At the ML-r2SCAN with HSE06 band edges level, N_O in monoclinic dirubidium tungstate [C2/m] (remark: further charges may be stable) shows a (1+/0) defect level below the bottom of the conduction band of 4.72 eV.

According to ML-r2SCAN with HSE06 band edges, F_O in tetragonal potassium monouranate [I4/mmm] (remark: further charges may be stable) has a (1+/0) defect level below the bottom of the conduction band of 1.63 eV.

At the ML-HSE06 level, H_i in monoclinic YWN3 [P2_1/m] (remark: further charges may be stable) shows a (1+/0) defect level below the bottom of the conduction band of 0.04 eV.

At the ML-r2SCAN with HSE06 band edges level, N on O's site in Sr2CoTaO6 [Fm-3m] (remark: further charges may be stable) shows a (1+/0) defect level below the bottom of the conduction band of 2.37 eV.

According to ML-r2SCAN with HSE06 band edges, Pt_Y in monoclinic Y9GaTe6S9 [C2/c] (remark: further charges may be stable) has a (1+/0) defect level below the bottom of the conduction band of 1.31 eV.

According to ML-r2SCAN with HSE06 band edges, Ga_Si in monoclinic Be2AlSiGeAs5 [C2] (remark: further charges may be stable) has a (1+/0) defect level below the bottom of the conduction band of 1.60 eV.

According to ML-r2SCAN with HSE06 band edges, Sn_Ga in monoclinic GaAl2P3 [Cc] (remark: further charges may be stable) has a (1+/0) defect level below the bottom of the conduction band of 0.06 eV.

At the ML-r2SCAN with HSE06 band edges level, Sn_In in cubic ZrAuIn [F-43m] (remark: further charges may be stable) shows a (1+/0) defect level below the bottom of the conduction band of 0.02 eV.